Surrogate-model predictions

Within ML-r2SCAN+rVV10, a film of trigonal BaMg2P2(0001) on cubic Ge(111) is found to have an ideal work of separation of 1.12 J m-2.
a film of cubic YSe(100) on tetragonal PdHg(101) was studied in ML-r2SCAN+rVV10, where its ideal work of separation equals 1.64 J m-2.
Within ML-r2SCAN+rVV10, a film of hexagonal Zn(0001) on orthorhombic Ni2Ge(100) is found to have an ideal work of separation of 2.29 J m-2.
R-3m Sb(0001) on Fd-3m ZrW2(110) was studied in ML-r2SCAN+rVV10, where its ideal work of separation equals 2.69 J m-2.